Estimated by a model fitted to DFT

{"formula": "monoclinic ZrO2", "case": "extra Li atom between lattice sites paired with La substituting for Zr at nearest-neighbour distance", "xc": "ML-HSE06", "remark": "shallow levels aren't counted", "-1/-2 ionization level above the VBM [eV]": 5.21}
{"formula": "silicon", "case": "Cl_i-Li_i pair", "xc": "estimated HSE06", "remark": "shallow levels aren't counted", "+1/0 level relative to the VBM [eV]": 0.82}
{"formula": "beta-Ga2O3", "sg": "C2/m", "case": "substitutional Ag on the Ga site and N at an interstitial site on neighbouring sites", "xc": "ML-predicted HSE06", "remark": "shallow levels aren't counted", "+3/+2 ionization level above the VBM [eV]": 0.29}
{"formula": "HfZrO4", "sg": "Pc", "case": "In_Hf-Ti_Zr complex, an ordered alloy", "xc": "ML-HSE06", "remark": "shallow levels aren't counted", "energy of the 0/-1 transition above the valence band top [eV]": 0.72}
{"formula": "monoclinic HfO2", "case": "complex of an extra, interstitial Cr atom and a H interstitial", "xc": "ML-HSE06", "remark": "shallow levels aren't counted", "transition level above valence band (+4/+3) [eV]": 1.88}
{"formula": "4H-SiC", "case": "Cl_C-H_Si pair", "xc": "ML-predicted HSE06", "remark": "shallow levels aren't counted", "transition level above valence band (+1/0) [eV]": 1.58}
{"formula": "wurtzite AlN", "case": "nearest-neighbor pair of a Ta atom occupying an Al site and an Ag atom occupying an Al site", "xc": "estimated HSE06", "remark": "shallow levels aren't counted", "transition level above valence band (+2/+1) [eV]": 0.28}